Estimates from a network trained on simulations for possibly hypothetical materials (not calculations):

ML-HSE predicts that La3Mo4O16F (P-4m2) has a predicted electronic band gap of 5.3 eV.

ML-HSE gives Cu₂AsS₃ (P2₁/m) a predicted electronic band gap of 0.0 eV.

ML-HSE gives Ba₂Sc₂Sn (P3m1) a predicted electronic band gap of 0.0 eV.

ML-HSE predicts that CsAgGeF6 (F-43m) has a predicted electronic band gap of 5.1 eV.

ML-DD-r2SCANH gives CsLuO2 (R-3m) a predicted electronic band gap of 5.2 eV.

ML-HSE gives Sr₂La₂CoW₂O₁₂ (R-3m) a predicted electronic band gap of 3.0 eV.

ML-HSE gives InAlTiO5 (Amm2) a predicted electronic band gap of 4.5 eV.

ML-HSE predicts that OsS2Cl12 (P-1) has a predicted electronic band gap of 1.5 eV.

ML-HSE gives K₃Ce₂EuO₆ (C2/m) a predicted electronic band gap of 0.0 eV.

ML-HSE gives BaAgZnO₃ (P4/nmm) a predicted electronic band gap of 0.0 eV.

ML-DD-RSH-CAM with spin-orbit coupling predicts that Mg2Sc2O5 (Cm) has a predicted electronic band gap of 7.3 eV.

ML-HSE gives La2MnVS6 (P21/c) a predicted electronic band gap of 0.6 eV.

ML-HSE predicts that BiIn₇P₂Te₆ (P1) has a predicted electronic band gap of 0.9 eV.

ML-G0W0 with spin-orbit coupling predicts that CoGeOSe (Pca21) has a predicted electronic band gap of 1.7 eV.

ML-HSE gives Ba₂Eu₂Cu₂Ti₂O₁₁ (P4/mmm) a predicted electronic band gap of 2.1 eV.

ML-HSE gives TiTe₂ (R3m) a predicted electronic band gap of 0.0 eV.